Estimates, from a fitted model

ML-estimated melting temperature [kelvin]
phosphorus pentachloride is 252
cubic PrPt₃ [Pm3̄m] is 2104
Ce8Ga3 is 1054
BePbBr2Cl2 is 600
monoclinic ZnGeSe₃ [C2/c] is 1012
Al₇Ga₂Sb₉ is 1137
Rb₃ScBr₆ is 953
Li₈PbSe₆ is 1116